Values estimated by a neural network for materials that may not exist (not simulated directly):

ML-r²SCAN with HSE06 band edges run on CaMgGe2O6 (space group C2/c), Sb on Ge's site, in the growth that favours it most (remark: further charges may be stable) finished: defect formation energy with EF halfway between the VBM and CBM = 1.09 eV
ML-r²SCAN run on YScTa2Si2O12 (space group P21) finished: hole mass = 5.2 m_e
ML-r²SCAN+rVV10 run on a-Si0.72Ca0.28O0.53N0.79 (remark: a learned potential made the glass) finished: formation energy per atom (E_form) = -1.95 eV/atom
ML-r²SCAN run on ZrNb2Ge (space group Cmcm), (010) surface finished: E_surf = 1.83 J/m2
ML-r²SCAN run on monoclinic Hf4TiN5 (hafnium titanium nitride) (space group C2/m), neutral nitrogen vacancy defect, N-rich finished: formation energy E_f = 3.38 eV
ML-r²SCAN run on rhombohedral GdCoH6 (gadolinium cobalt hydride) (space group R-3m) finished: formation energy from the elements = -0.40 eV/atom
ML-r²SCAN run on cubic Mn (space group P4132), Se in dilute solid solution finished: solution energy relative to the elemental solute = -0.20 eV
ML-r²SCAN run on CsSrSbO3 (space group P213) finished: formation energy from the elements = -2.11 eV/atom
ML-GGA-PBEsol run on tetragonal MgZrGa2 intermetallic (space group P4/mmm), (001)-oriented surface finished: work function Φ = 3.68 eV
ML-r²SCAN+rVV10 run on monoclinic C13H10I2Br2O (space group C2/c) finished: estimated electronic band gap = 2.92 eV
ML-r²SCAN+rVV10 with HSE06 band edges run on BaWO4(101) covered by AgMg(110) finished: Ec − EF at the interface = 1.56 eV
ML-r²SCAN run on orthorhombic Ti4Mn4Ga3C4 (titanium manganese gallium carbide) (space group Cmmm) finished: plasma energy ħω_p = 2.14 eV
ML-DFT-LDA run on cubic Ga2Ni2SnN (gallium nickel tin nitride) (space group Pm-3m), (110)-oriented surface finished: E_surf = 1.01 J/m2
ML-r²SCAN run on Ba3La5In5Ag6 (space group I4/mmm) finished: bulk elastic modulus = 40.0 GPa
ML-r²SCAN+rVV10 run on monoclinic Na2LaYSe4 (sodium lanthanum yttrium selenide) (space group P2/m) finished: hole mass = 1.04 m_e
ML-r²SCAN+rVV10 with HSE06 band edges run on I41/amd Sn(100) on P-3m1 Nd2O3(0001) (remark: this method failed a lab check; 4f levels left out) finished: Ec − EF at the interface = 2.10 eV